Properties predicted by machine learning for known or invented materials (not calculations).

Sb13Se54Te33 glass was studied in ML-hybrid DFT (HSE06) (remark: a learned potential made the glass), where its predicted energy gap excluding band tails equals 1.39 eV. Ge10Se74Si16 glass was studied in ML-r2SCAN+D3 (remark: a learned potential made the glass), where its predicted energy gap excluding band tails equals 1.92 eV. As22Ga9S35Te34 glass was studied in ML-hybrid DFT (HSE06) (remark: a learned potential made the glass), where its predicted energy gap excluding band tails equals 1.62 eV. amorphous Ta67Si33 oxynitride with 14% N was studied in ML-DFT (r2SCAN) (remark: a learned potential made the glass), where its predicted E_gap (incl. tail states) equals 2.93 eV. Si0.51Ta0.32Ti0.13Sc0.04OxNy glass (N/(N+O) = 0.17) was studied in ML-DFT (r2SCAN) (remark: a learned potential made the glass), where its predicted E_gap (incl. tail states) equals 2.53 eV. Within ML-r2SCAN+D3, Ga18S51Sb7Se8Si16 glass (remark: a learned potential made the glass) is found to have a predicted energy gap excluding band tails of 2.11 eV. Si0.53Sr0.33Ta0.07Al0.07O1.67 glass was studied in ML-hybrid DFT (HSE06) (remark: a learned potential made the glass), where its predicted E_gap (incl. tail states) equals 5.39 eV. amorphous Si44As4Se37S15 was studied in ML-r2SCAN+D3 (remark: a learned potential made the glass), where its predicted energy gap excluding band tails equals 2.10 eV. amorphous La45Si43Sc12 oxide was studied in ML-hybrid DFT (HSE06) (remark: a learned potential made the glass), where its predicted E_gap (incl. tail states) equals 5.67 eV. Within ML-hybrid DFT (HSE06), Si0.59Ta0.3La0.11OxNy glass (N/(N+O) = 0.28) (remark: a learned potential made the glass) is found to have a predicted E_gap (incl. tail states) of 3.67 eV. Within ML-hybrid DFT (HSE06), Se59Si16Te25 glass (remark: a learned potential made the glass) is found to have a predicted energy gap excluding band tails of 1.94 eV. Within ML-hybrid DFT (HSE06), Ge3Si17Te80 glass (remark: a learned potential made the glass) is found to have a predicted energy gap excluding band tails of 1.44 eV. Te0.25S0.75 glass was studied in ML-hybrid DFT (HSE06) (remark: a learned potential made the glass), where its predicted energy gap excluding band tails equals 2.05 eV. amorphous Sb63Y26Al11 oxynitride with 31% N was studied in ML-hybrid DFT (HSE06) (remark: a learned potential made the glass), where its predicted E_gap (incl. tail states) equals 2.94 eV. Within ML-hybrid DFT (HSE06), Si0.69Mg0.2Sc0.11OxNy glass (N/(N+O) = 0.2) (remark: a learned potential made the glass) is found to have a predicted E_gap (incl. tail states) of 4.55 eV. Within ML-DFT (r2SCAN), Si0.44Al0.31La0.25OxNy glass (N/(N+O) = 0.2) (remark: a learned potential made the glass) is found to have a predicted E_gap (incl. tail states) of 3.38 eV.